| formula | space group | case | method | remark | result |
|---|---|---|---|---|---|
| Al0.625Ga0.375As/Al0.4375In0.5625As on GaAs(001) | - | - | ML-HSE06 + spin-orbit coupling | this method failed a lab check | band offset CBM(Al0.4375In0.5625As) − CBM(Al0.625Ga0.375As) -0.30 eV |
| Ti3ThSr4O12 | No. 128 | - | ML-HSE | - | predicted Eg 3.68 eV |
| Re(0001) on top of orthorhombic perovskite-type YAlO3(001) | - | - | ML-r²SCAN+rVV10 | this method failed a lab check | W_sep 1.70 J m-2 |
| La2BaO4 | No. 12 | O self-interstitial (O(i)) | ML-HSE | further charges may be stable | charge-state transition level (0/-) referenced to the VBM 1.70 eV |
| melt-quenched amorphous Al0.51In0.3Si0.11Sn0.08O1.59 | - | - | ML-r²SCAN+rVV10 | a learned potential made the glass | formation energy -2.61 eV atom⁻¹ |
| Ge/Si0.78125Ge0.21875 on Si0.6875Ge0.3125(001) | - | - | ML-HSE06 + spin-orbit coupling | this method failed a lab check | band offset CBM(Si0.78125Ge0.21875) − CBM(Ge) -0.41 eV |
| Ni2La2GeP (21-30) surface | No. 187 | - | ML-r²SCAN | - | surface energy per unit area 1.23 J m-2 |
| Sn2Ag3Ac2 (10-11) surface | No. 160 | - | ML-RPBE | - | DFT (RPBE) adsorption energy for O* -1.59 eV |
| VKO3 | No. 81 | - | ML-r²SCAN | - | ΔEf -2.52 eV atom⁻¹ |
| SrF2(110)/Mg2PN3(100) interface, fit 2 | - | - | ML-r²SCAN+rVV10 with HSE06 band edges | - | band offset VBM(SrF2) − VBM(Mg2PN3) -5.24 eV |
| Ti3W13 | No. 38 | - | ML-r²SCAN | - | shear modulus 120 GPa |
| WN(0001)/cubic CdS(111)A interface | - | - | ML-r²SCAN+rVV10 | this method failed a lab check | W_sep 2.72 J m-2 |
| Bi3CuB4Te8 | No. 121 | - | ML-r²SCAN | - | optical dielectric constant calculated with r2SCAN 15.6 |
| Zr2B14H26WN2O17 | P21 | - | ML-r²SCAN+rVV10 | - | mh* 10.5 m_0 |
| F-43m AlAs(110) on P6/mmm YGa2(0001) | - | - | ML-r²SCAN+rVV10 | this method failed a lab check | W_sep 2.07 J m-2 |
| GaBaLiP2 | No. 12 | - | ML-r²SCAN | - | mh* 0.70 m_0 |
| Pb(001) on top of ZrO2-terminated cubic perovskite-type BaZrO3(001) | - | - | ML-r²SCAN+rVV10 with HSE06 band edges | - | Schottky barrier Φn 1.73 eV |
| Ir6Sc2B | No. 225 | - | ML-r²SCAN | - | resistivity ρ at 300 K 13.9 μΩ cm |
| TaLuO3 | No. 62 | - | ML-r²SCANh | - | ε∞ 6.09 |
| melt-quenched amorphous Al0.92La0.08O1.5 | - | - | ML-r²SCAN+rVV10 | a learned potential made the glass | formation energy -3.28 eV atom⁻¹ |
| YCe3La2As6 | No. 12 | - | ML-r²SCAN | - | predicted Eg 0.00 eV |
| Ag(100)/ZnSe(110) contact | - | - | ML-r²SCAN+rVV10 with HSE06 band edges | this method failed a lab check | Schottky barrier Φn 0.96 eV |
| Nb5Cu3C | P63/mcm | (10-10) surface | ML-r²SCAN | - | workfunction 4.59 eV |
| TiAl(101) on top of zabuyelite-type Li2CO3(001) | - | - | ML-r²SCAN+rVV10 with HSE06 band edges | - | Schottky barrier Φn 2.87 eV |
| Al0.25Ga0.75P/ZnS on AlP(110) | - | - | ML-HSE06 + spin-orbit coupling | this method failed a lab check | band offset VBM(Al0.25Ga0.75P) − VBM(ZnS) 1.00 eV |
| Sc4MgB4ON2 | P3m1 | - | ML-r²SCAN | - | predicted Eg 0.00 eV |
| AlInCu2S4 | No. 82 | Al-site Y (YAl), in the growth regime where the defect forms most readily | ML-r²SCAN with HSE06 band edges | further charges may be stable | formation energy ΔEf with the Fermi level at the center of the bandgap 1.11 eV |
| Co3Ga2Sc2Si2 | No. 166 | - | ML-r²SCAN | - | plasma energy ħω_p 3.20 eV |
| ScRhGe | Pnma | (112) surface | ML-r²SCAN | - | workfunction 4.12 eV |
| FeSn2(110)/LaSb5O12(10-11) contact | - | - | ML-r²SCAN+rVV10 with HSE06 band edges | this method failed a lab check | Schottky barrier Φn 1.43 eV |
| melt-quenched amorphous Ge0.23As0.06Te0.17Se0.54 | - | - | ML-r²SCAN | a learned potential made the glass | static dielectric constant ε0 10.7 |
| Mo22CuV | No. 71 | - | ML-r²SCAN | - | ΔEf 0.03 eV atom⁻¹ |